# Predictions of a model fitted to DFT for real and hypothetical materials (not calculations)

ML-r²SCAN run on AuYSb in No. 216, single Sb ↔ Y site swap, charge: 0 finished: energy to exchange two nearby atoms = 2.87 eV
ML-r²SCAN run on BaB12O19 in No. 186 finished: hole mass = 7.6 m_e
ML-HSE run on Al2ZnO4 in No. 227, O monovacancy (remark: further charges may be stable) finished: transition level above valence band (+1/0) = 3.23 eV
an ML model of a dielectric-dependent hybrid + spin-orbit coupling run on YScO3/K0.5Ag0.5NbO3 on PbSn0.75Ti0.25O3(001) (remark: this method failed a lab check) finished: electron barrier from the first layer into the second = -3.39 eV
ML-r²SCAN+rVV10 run on LiRb5Sb2 in No. 194 finished: hole mass = 3.4 m_e
ML-r²SCAN+rVV10 with HSE06 band edges run on R-3 ZnGeO3(0001) on P21/m ZrSe3(001) finished: valence offset (film less substrate) = -1.06 eV
ML-r²SCAN on a learned potential's paths run on Pd8AgSe2 in Cm, Se migration by the vacancy mechanism, path: the easiest finished: migration barrier = 1.48 eV
ML-r²SCAN+rVV10 run on ScNi2(100)/InSe(0001) (P-6m2) junction (remark: this method failed a lab check) finished: work of separation = 1.82 J/m²
ML-r²SCAN run on CoNaO2 in No. 227, temperature: 300 finished: mean lattice thermal conductivity with one isotope of each element at 300 K by the Boltzmann equation in r2SCAN = 28.4 W/(m K)
ML-r²SCAN+U run on Sr2Ce3O8 in C2/m, at 300 K finished: isotopically pure lattice thermal conductivity = 5.6 W/(m K)
ML-DD-RSH-CAM run on CaO in No. 129, Cl on the O site (remark: further charges may be stable) finished: transition level above valence band (+1/0) = 6.42 eV
ML-r²SCAN run on amorphous 68.2SiO2-15.6Nb2O5-16.2GeO2 (mol%) (remark: a learned potential made the glass) finished: static dielectric constant = 6.34